Formula, Space group, Method, Square of the maximum thickness-mode electromechanical coupling factor [%]
monoclinic Al5As2PO3, #5, ML-DFT (r2SCAN), 1.48
PoO2, P41212, ML-DFT (r2SCAN), 0.04
Li2ZrTeO6, R3, ML-DFT (r2SCAN), 1.09
rhombohedral ZnB4As4Se, #160, ML-DFT (r2SCAN), 0.31